A fitted model's guesses for possibly hypothetical materials (not first-principles results)

When the RhTe/β-Ga2O3 (001) interface is calculated with ML-DFT-r2SCAN, the γ_int is 1.32 J/m2. We ran ML-DFT-r2SCAN on Ni3Si on ZnO(0001) and found that its γ_int is 1.55 J/m2. When the Zr3Si2/AlN (000-1) interface is calculated with ML-DFT-r2SCAN, the γ_int is 2.14 J/m2. When WSi2 on Ge(001) is calculated with ML-DFT-r2SCAN, the γ_int is 1.92 J/m2. We ran ML-DFT-r2SCAN on the PdGa5/CdTe (110) interface and found that its γ_int is 0.42 J/m2. We ran ML-DFT-r2SCAN on the Zr2Rh/Ga2AsSb (001) interface and found that its γ_int is -0.35 J/m2. We ran ML-DFT-r2SCAN on the RuFe/CdTe (001) interface and found that its γ_int is 1.66 J/m2. We ran ML-DFT-r2SCAN on ZrRu on InGaP2(001) and found that its γ_int is 0.20 J/m2. We ran ML-DFT-r2SCAN on the Ba/AlAs (001) interface and found that its γ_int is -1.65 J/m2. When the YB12/InP (100) interface is calculated with ML-DFT-r2SCAN, the γ_int is 1.40 J/m2. We ran ML-DFT-r2SCAN on the ErBi/SiGe (100) interface and found that its γ_int is 0.67 J/m2. When LaPt2 on InAs(110) is calculated with ML-DFT-r2SCAN, the γ_int is 0.16 J/m2. We ran ML-DFT-r2SCAN on the Mo8P5/Si (110) interface, with Be segregated at the interface and found that its γ_int is 1.05 J/m2. When the ScSe/H-terminated diamond (100) interface is calculated with ML-DFT-r2SCAN, the γ_int is 0.55 J/m2. We ran ML-DFT-r2SCAN on the RhSn/InP (100) interface and found that its γ_int is 0.77 J/m2. We ran ML-DFT-r2SCAN on the Ni3Al/CdZnTe2 (001) interface and found that its γ_int is 1.22 J/m2. When the NbAl3/diamond (100) interface is calculated with ML-DFT-r2SCAN, the γ_int is 4.08 J/m2. We ran ML-DFT-r2SCAN on the ScPt3/diamond (100) interface and found that its γ_int is 4.34 J/m2. We ran ML-DFT-r2SCAN on the α-FeSi2/ZnS (001) interface and found that its γ_int is 1.70 J/m2. When the Hf5Sn3/AlGaN2 (000-1) interface is calculated with ML-DFT-r2SCAN, the γ_int is 0.17 J/m2. When the VP4/InGaAs2 (001) interface is calculated with ML-DFT-r2SCAN, the γ_int is 1.04 J/m2. When Nb3Ga2 on ZnSe(110) is calculated with ML-DFT-r2SCAN, the γ_int is 0.99 J/m2. When the V5Si3/InAs (110) interface is calculated with ML-DFT-r2SCAN, the γ_int is 1.47 J/m2. When ErAu2 on 6H-SiC(0001) is calculated with ML-DFT-r2SCAN, the γ_int is 1.80 J/m2.